These notes report only estimates from a machine-learned model of what the named methods would give, not calculations or measurements. Some random noise has been added.

Density functional theory with surrogate HSE06 puts the pairwise binding energy for a single Li interstitial next to interstitial vanadium in SiGe, ordered as zinc blende (the real alloy is random) (remark: all defects neutral) at about 0.89 eV.
For reference, the surrogate r2SCAN work of adhesion (energy per area to part the interface into relaxed surfaces, leaving the impurity where the energy is lower) for an overlayer of RuAl(110) on Y-ended aluminium diboride-type YB2(11-21) with Si at 12.5 atoms per nm² at the buried interface (remark: not checked against measurements) is 2.6 J/m2.
Q: What is the surrogate r2SCAN energy of segregation (dopant at the optimal interface site minus dopant in the semiconductor) for Ru on Ge(001) with the P_Ge substitutional defect at the interface (remark: an idealized interface)? A: -1.49 eV.
System: O at an interstitial site directly beside an interstitial Cr atom in Ga2O3; functional: surrogate HSE06; binding energy (separated minus paired, all defects neutral): 3.94 eV.
In surrogate r2SCAN, the interfacial work of separation (both surfaces relaxed, impurity retained by the one that binds it more strongly) associated with CuZn(110)/rock salt-type MgO(110) with an amount of N equivalent to 0.58 ML between film and substrate (remark: not checked against measurements) is 0.9 J/m².
The table lists the surrogate r2SCAN+rVV10 film-substrate work of separation (including relaxation, with the impurity remaining on the surface where it is more stable) for YF3(001) (β-YF3 structure) covered first with 1.50 ML of Mn and then with Pb(001) (remark: this method failed a lab check: a work of adhesion's change between two substrates) as 0.6 J/m2.
The surrogate HSE06 prediction for the pair binding energy (energy of the isolated neutral defects minus that of the neutral pair) of the nearest-neighbour configuration of Sb substituting for Se and a single S adatom in monolayer WSe2 is 0.87 eV.
For the nearest-neighbour configuration of a single O atom replacing N and an interstitial Mo atom in AlN, surrogate HSE06 gives the neutral complex binding energy as 0.8 eV.
Property: capture energy (drop in energy on adding one neutral interstitial to the neutral cluster); system: the S_i defect bound to a vacancy decorated with one N on adjacent substitutional sites in Si; surrogate HSE06 value: about 5.60 eV.
Density functional theory with surrogate HSE06 puts the total vacancy-dopant binding energy for a complex of one vacancy and two B and two Bi on adjoining lattice sites in Ge (remark: all defects neutral) at 3.77 eV.
Note that the surrogate r2SCAN interfacial work of separation for Al(111) bonded to rutile-type SnO2(110) with N at 11.6 atoms per nm² in between (remark: not checked against measurements) is about 2.21 J/m².
Surrogate r2SCAN puts the interfacial work of separation (both surfaces relaxed, impurity retained by the one that binds it more strongly) for the W(110)/MgO(110) (rock salt structure) junction incorporating H at a dose of 7.4e14 cm^-2 (remark: not checked against measurements) at 0.97 J/m2.
We consider an interstitial S atom and a single Al interstitial on neighbouring sites in In2O3 (Ia-3), for which the surrogate HSE06 neutral complex binding energy is 2.1 eV.
Based on surrogate r2SCAN+rVV10, the relaxed work of adhesion for a film of Ir(111) on MoB2(01-12) (rhombohedral MoB2 structure) with 1/3 ML of N at the interface (remark: this method has passed no lab check, and failed one on pairs that react) is estimated at about 2.69 J/m2.
Surrogate HSE06 pairing energy (isolated neutral defects minus neutral pair, positive if bound) for La substituting for Si and an extra Sc atom between lattice sites in adjacent positions in the SiGe, ordered as zinc blende (the real alloy is random) lattice: 2.7 eV.
Question: For an interface between ZrAg and Si(001) containing the Nb_i defect (remark: an idealized interface), what is the segregation energy in surrogate r2SCAN? Answer: about -2.2 eV.
